an ML model of a learned potential gives a-Ga11Sb13S76 a density (d) of 3.05 g/cc. an ML model of a learned potential predicts that amorphous Si44La30Al26 oxide has a density (d) of 3.78 g/cc. an ML model of a learned potential gives amorphous 40SiO2·32MgO·28SrO a density (d) of 3.29 g/cc. an ML model of a learned potential gives amorphous 82.2SiO2·8.1Al2O3·9.7TiO2 a density (d) of 2.27 g/cc. an ML model of a learned potential gives amorphous 41SiO2·38MgO·21SrO a density (d) of 3.14 g/cc. an ML model of a learned potential predicts that a-Ta0.68Sc0.32O1.327N0.569 has a density (d) of 6.09 g/cc. an ML model of a learned potential predicts that amorphous Ge27As6Se67 has a density (d) of 3.94 g/cc. an ML model of a learned potential predicts that amorphous 28.2Al2O3·43.6SiO2·28.2MgO has a density (d) of 2.64 g/cc. an ML model of a learned potential gives a-Ge37Si12Sb51 a density (d) of 5.22 g/cc. an ML model of a learned potential predicts that amorphous As34Si4Se21S41 has a density (d) of 3.24 g/cc. an ML model of a learned potential gives amorphous Si67Y25La8 oxide a density (d) of 3.32 g/cc. an ML model of a learned potential predicts that amorphous 79.4MgO·14.8SiO2·5.8Al2O3 has a density (d) of 2.87 g/cc.